Surrogate-model predictions

- tetragonal SrTiO3, Ta_Ti-V_Sr complex: ML-estimated HSE06 pair binding energy (Ta_Ti(+1) + v_Sr(0) + h⁺ → Ta_Ti–v_Sr(+2)) 0.25 eV
- baddeleyite-type HfO2, F substituting for O paired with interstitial Li: ML-estimated HSE06 (remark: shallow levels aren't counted) 0/-2 level relative to the VBM 5.61 eV
- HfZrO4 in Pc, single Fe atom replacing Zr directly beside the O_i defect, an ordered alloy: surrogate HSE06 (remark: shallow levels aren't counted) thermodynamic -1/-3 level above the valence band 2.45 eV
- SiC in F-43m, interstitial Cr diffusion, 3C, charge 0: surrogate r2SCAN migration energy 3.23 eV
- α-Al2O3, O vacancy immediately neighbouring one Fe atom in place of a host Al atom: surrogate HSE06 binding energy of the complex formed via Fe_Al(-2) + v_O(-1) → Fe_Al–v_O(-3) 1.74 eV
- β-Ga2O3, one As atom in place of a host O atom and the Te_O substitutional defect on neighbouring sites: surrogate HSE06 (remark: shallow levels aren't counted) +1/0 level, VBM-referenced 2.68 eV
- silicon, one Cl atom in place of a host Si atom as a nearest neighbour of an extra F atom between lattice sites: ML-HSE06 binding energy of the neutral pair 2.43 eV
- monoclinic ZrO2, nearest-neighbour pair of the Ba_Zr substitutional defect and Ti occupying one Zr site: ML-estimated HSE06 binding energy of the pair in charge state -2 0.68 eV
- wurtzite GaN in P63mc, nearest-neighbor pair of tellurium at a nitrogen site and boron in place of one gallium atom: estimated HSE06 binding energy (positive if they attract) (B_Ga(0) + Te_N(+1) → B_Ga–Te_N(+1)) 1.21 eV
- 2H-AlN, one Zn atom in place of a host Al atom paired with substitutional Ga on the N site at nearest-neighbour distance: ML-HSE06 binding energy (attraction positive) for Ga_N(0) + Zn_Al(-1) → Ga_N–Zn_Al(-1) 0.48 eV
- anatase TiO2, F_i-Li_i pair: ML-estimated HSE06 association energy for F_i(+1) + Li_i(+1) → F_i–Li_i(+2) 0.15 eV
- 2H-MoS2 in P63/mmc, Si on S's site next to Ta on Mo's site: surrogate HSE06 (remark: shallow levels aren't counted) ε(+1/0) − E_V 0.12 eV